Formula	Space group	Case	Method	Remark	Result
HfY2Mn	Immm, no. 71	(103) surface	ML-r2SCAN meta-GGA	-	surface energy 1.21 J/m²
GaAsSb (Sb content 62.5%)/In0.375Al0.375Ga0.25As on InP(001)	-	-	ML-HSE06 + spin-orbit coupling	this method failed a lab check	valence band lineup (first layer measured from the second layer) 0.68 eV
Mg4MnTiO8	P2/m	-	ML-HSE06 hybrid DFT	-	predicted electronic band gap 3.66 eV
Y2Au2Bi	Cmmm, no. 65	(110) surface	ML-r²SCAN+rVV10	-	E_vac − E_F 4.02 eV
Zn3Al2S6	R3	at 300 K	ML-r2SCAN meta-GGA	-	κ_L (isotopically pure) 10.4 W/m-K
Na3Nb2TlCu2S8	Pc	-	ML-r²SCAN+rVV10	-	electron effective mass m* 2.40 m_0
amorphous Si0.5P0.28Zr0.22Ox	-	-	ML-r²SCAN with HSE06's shift	a learned potential made the glass; this method failed a lab check	predicted Tauc band gap 5.98 eV
amorphous silicon tantalum scandium oxynitride (Si0.63Ta0.23Sc0.14O1.363N0.454)	-	-	ML-HSE06 hybrid DFT	a learned potential made the glass	predicted energy gap including band tails 3.83 eV
USn2	Imma, no. 74	-	ML-r2SCAN meta-GGA	-	ρ(300 K) 74 μΩ-cm
CaSn3/AlP(001)	-	-	ML-r²SCAN with HSE06 band edges	this method failed a lab check	electron Schottky barrier 0.44 eV
Sr7Sn2V2N6	P-1, no. 2	-	ML-HSE06 hybrid DFT	-	predicted electronic band gap 0.33 eV
Y2FeRu	I4/mmm, no. 139	-	ML-r²SCAN, quasi-harmonic to first order	-	average linear CTE at 300 K (r2SCAN) 9.6 10⁻⁶/K
Pb2(C2S4)Cl2	P21	-	ML-r2SCAN meta-GGA	-	static relative permittivity 29.3
amorphous Al0.81Si0.19Ox	-	-	ML-r²SCAN+rVV10	a learned potential made the glass	density (d) 3.01 g/cm^3
amorphous Ta0.4Al0.38Si0.15Sr0.07Ox	-	-	ML-r2SCAN meta-GGA	a learned potential made the glass	formation energy -3.05 eV per atom
ThMgAl2	Pnma, no. 62	(101) surface	ML-r²SCAN+rVV10	-	E_vac − E_F 3.51 eV
Y2BiO2(103) on top of CuInS2(110)	-	-	ML-r²SCAN+rVV10	this method failed a lab check	ideal work of separation 0.96 J/m²
Pd3P/diamond(100)	-	-	ML-r²SCAN with HSE06 band edges	this method failed a lab check	electron Schottky barrier 4.37 eV
ordered Ge0.5Si0.5S2	I-4, no. 82	-	ML-r2SCAN meta-GGA	-	high-frequency dielectric constant 5.18
C10H8N14Zn	P-1, no. 2	-	ML-r2SCAN meta-GGA	-	ΔH_f 0.15 eV per atom
Sr2NbZn15Cr2In2	P-3m1, no. 164	-	ML-r2SCAN meta-GGA	-	predicted electronic band gap 0.00 eV
double-layer HfGeTe4	-	-	ML-r²SCAN+rVV10	this method failed a lab check	W_sep 0.345 J/m²
Zr3Sn7O20	Cmmm, no. 65	-	ML-r2SCAN meta-GGA	-	average lattice thermal conductivity κ_L at 300 K without isotope scattering (Boltzmann transport equation, r2SCAN) 24.2 W/m-K
Mg2PN3	Cmc2_1, no. 36	H interstitial (H_i), optimal growth conditions for forming the defect	ML-r²SCAN with HSE06 band edges	further charges may be stable	formation energy ΔE_f with the Fermi level at the center of the bandgap 2.16 eV
K4NdSc3Si2Te8S4	P-1, no. 2	-	ML-r²SCAN+rVV10	-	valence-band hole effective mass 0.89 m_0
Tl(0001)/molybdenum disilicide-structured WSi2(110) interface	-	-	ML-r²SCAN+rVV10	this method failed a lab check	ideal work of separation 1.41 J/m²
Na8Fe4TeS3O16F12	P-1, no. 2	-	ML-r2SCAN meta-GGA	-	shear modulus of elasticity 23.4 GPa
BeCdSn2As4	I-4, no. 82	Al substitutional on Be (AlBe)	ML-r²SCAN+rVV10 with HSE06 band edges	further charges may be stable	(+/0) donor level above the valence band 0.84 eV
CaLa2MgSb4Pd10	P4/mmm	-	ML-r2SCAN meta-GGA	-	shear modulus of elasticity 30.8 GPa
amorphous Si0.55Al0.35Sr0.1Ox	-	-	ML-r2SCAN meta-GGA	a learned potential made the glass	formation energy -3.04 eV per atom
TaC/AlGaAs2(001)	-	-	ML-r2SCAN meta-GGA	-	interfacial energy 1.29 J/m²
NaGe2SbO4	R3m	-	ML-r²SCAN+rVV10	-	shear modulus of elasticity 20.6 GPa